ML-r²SCAN+rVV10 gives amorphous Ti53Si30Sr17 oxide (remark: a learned potential made the glass) a Young modulus of 84 GPa.
ML-r²SCAN gives a-Ni–Zr–Y (59 at.% Ni, 29 at.% Zr and 12 at.% Y) (remark: a learned potential made the glass; the modulus is about 15% above a fully relaxed glass's) a Young modulus of 83 GPa.
ML-r²SCAN gives amorphous Co93Ta7 (remark: a learned potential made the glass; the modulus is about 15% above a fully relaxed glass's) a Young modulus of 165 GPa.
ML-r²SCAN+rVV10 gives non-crystalline TeBaTiOx (Te:Ba:Ti = 66:29:5) (remark: a learned potential made the glass) a Young modulus of 35.5 GPa.
ML-r²SCAN+rVV10 predicts that non-crystalline Si–N–O (29 at.% Si, 67 at.% N and 4 at.% O, 2.909 g/cm3) (remark: a learned potential made the glass) has a Young modulus of 272 GPa.
ML-r²SCAN gives a-Ni–Mo–Si (68 at.% Ni, 7 at.% Mo and 25 at.% Si) (remark: a learned potential made the glass; the modulus is about 15% above a fully relaxed glass's) a Young modulus of 139 GPa.
ML-r²SCAN gives amorphous Fe46Co28Y26 (remark: a learned potential made the glass; the modulus is about 15% above a fully relaxed glass's) a Young modulus of 83 GPa.
ML-r²SCAN+rVV10 gives non-crystalline MgZrTaLuOx (Mg:Zr:Ta:Lu = 70:11:10:9) (remark: a learned potential made the glass) a Young modulus of 126 GPa.
ML-r²SCAN+rVV10 predicts that amorphous Zr65Al30Li5 oxide (remark: a learned potential made the glass) has a Young modulus of 141 GPa.
ML-r²SCAN+rVV10 predicts that non-crystalline Hf-Al-Si-O-N (cation ratio Hf:Al:Si = 49:27:24, N/(N+O) = 0.28) (remark: a learned potential made the glass) has a Young modulus of 151 GPa.
ML-r²SCAN+rVV10 gives non-crystalline SbTe (atomic ratio Sb:Te = 30:70) (remark: a learned potential made the glass) a Young modulus of 20.9 GPa.
ML-r²SCAN+rVV10 gives non-crystalline Ga–Ge–Sb–S (18 at.% Ga, 15 at.% Ge, 21 at.% Sb and 46 at.% S) (remark: a learned potential made the glass) a Young modulus of 36.8 GPa.